Estimated by a model fitted to DFT

[ML-estimated r2SCAN+rVV10] body-centered cubic V(110)/trigonal BaMg2As2(0001) (remark: this method failed a lab check: work of separation): ideal work of separation (W_sep) = 1.75 J m-2
[ML-estimated r2SCAN+rVV10] orthorhombic SrH2(100)/orthorhombic ZrGeTe4(010): ideal work of separation (W_sep) = 0.31 J m-2
[ML-estimated r2SCAN+rVV10] InSe(0001) [P63/mmc]/cubic Rb2O(111): ideal work of separation (W_sep) = 0.33 J m-2
[ML-estimated r2SCAN+rVV10] tetragonal PtS(112)/rhombohedral MgPdF6(01-12): ideal work of separation (W_sep) = 0.74 J m-2
[ML-estimated r2SCAN+rVV10] trigonal Sb2Te(0001)/hexagonal Mg(10-11): ideal work of separation (W_sep) = 0.88 J m-2
[ML-estimated r2SCAN+rVV10] cubic LaPb3(110)/cubic FeRh(110): ideal work of separation (W_sep) = 1.95 J m-2
[ML-estimated r2SCAN+rVV10] Pm-3m TmMg(110) on Cmcm CrB(010): ideal work of separation (W_sep) = 3.77 J m-2
[ML-estimated r2SCAN+rVV10] Pmmn RuB2(110) on P63/mmc Nb4AlC3(0001): ideal work of separation (W_sep) = 5.24 J m-2
[ML-estimated r2SCAN+rVV10] Cmcm SrSn(111) on P6/mmm MgB2(0001): ideal work of separation (W_sep) = 2.31 J m-2
[ML-estimated r2SCAN+rVV10] P63/mmc Ti2GaC(0001) on Fm-3m ZrO2(111) (remark: this method failed a lab check: work of separation): ideal work of separation (W_sep) = 2.51 J m-2
[ML-estimated r2SCAN+rVV10] body-centered cubic W(110)/cubic BP(110) (remark: this method failed a lab check: work of separation): ideal work of separation (W_sep) = 3.98 J m-2
[ML-estimated r2SCAN+rVV10] orthorhombic Y3Ge5(011)/cubic TiIr3(110): ideal work of separation (W_sep) = 3.94 J m-2
[ML-estimated r2SCAN+rVV10] Pnma PtGe(001) on Fm-3m Pd(111): ideal work of separation (W_sep) = 3.2 J m-2
[ML-estimated r2SCAN+rVV10] hexagonal Nb4AlC3(0001)/tetragonal Ta2Ni(211): ideal work of separation (W_sep) = 4.7 J m-2
[ML-estimated r2SCAN+rVV10] hexagonal Cr2AlC(0001)/tetragonal TaAs(001): ideal work of separation (W_sep) = 5.33 J m-2
[ML-estimated r2SCAN+rVV10] tetragonal Ir3Si(101)/orthorhombic BaPd(010): ideal work of separation (W_sep) = 2.04 J m-2
[ML-estimated r2SCAN+rVV10] tetragonal HgCdTe2(001) [zincblende (100)]/cubic Ag2O(100): ideal work of separation (W_sep) = 1.13 J m-2
[ML-estimated r2SCAN+rVV10] cubic YB12(100)/rhombohedral BaTiF6(10-10) (remark: this method failed a lab check: work of separation): ideal work of separation (W_sep) = 0.59 J m-2
[ML-estimated r2SCAN+rVV10] hexagonal PtSb(10-10)/orthorhombic ScAlN2(110) [wurtzite (10-10)] (remark: this method failed a lab check: work of separation): ideal work of separation (W_sep) = 1.19 J m-2
[ML-estimated r2SCAN+rVV10] FeB-type TiB(101)/cubic KCl(100) (remark: this method failed a lab check: work of separation): ideal work of separation (W_sep) = 0.6 J m-2
[ML-estimated r2SCAN+rVV10] orthorhombic MgTe2O5(001)/monoclinic SrSiO3(11-1): ideal work of separation (W_sep) = 0.53 J m-2
[ML-estimated r2SCAN+rVV10] 413 MAX phase AlTi4N3(0001)/MgCu2-type YPt2(111): ideal work of separation (W_sep) = 4.77 J m-2
[ML-estimated r2SCAN+rVV10] CrB-type NiB(110)/pyrite-type PdAs2(110): ideal work of separation (W_sep) = 2.15 J m-2
[ML-estimated r2SCAN+rVV10] antifluorite Rh2P(110)/monoclinic LaTaO4(001) (remark: this method failed a lab check: work of separation): ideal work of separation (W_sep) = 1 J m-2
[ML-estimated r2SCAN+rVV10] Ni(111)/CaTiO3(100) (remark: this method failed a lab check: a work of adhesion's change between two substrates): separation work = 1.25 J m-2
[ML-estimated r2SCAN+rVV10] body-centered cubic Ta(110)/hexagonal ZrB2(0001): ideal work of separation (W_sep) = 6.22 J m-2
[ML-estimated r2SCAN+rVV10] Pnma NiGe(011) on I4/mcm KInTe2(110) (remark: this method failed a lab check: work of separation): ideal work of separation (W_sep) = 0.81 J m-2
[ML-estimated r2SCAN+rVV10] hexagonal Cr2AlC(0001)/cubic YH2(110): ideal work of separation (W_sep) = 2.03 J m-2
[ML-estimated r2SCAN+rVV10] tetragonal Hf2Si(101)/cubic LuRh2(100): ideal work of separation (W_sep) = 4.28 J m-2
[ML-estimated r2SCAN+rVV10] orthorhombic Ni2Si(001)/orthorhombic BaAg2(112): ideal work of separation (W_sep) = 2.24 J m-2
[ML-estimated r2SCAN+rVV10] cubic Ta3Al2C(100)/cubic K2PtCl6(100) (remark: this method failed a lab check: work of separation): ideal work of separation (W_sep) = 1.47 J m-2
[ML-estimated r2SCAN+rVV10] tetragonal CuMnAs(100)/L12 VRh3(100): ideal work of separation (W_sep) = 3.82 J m-2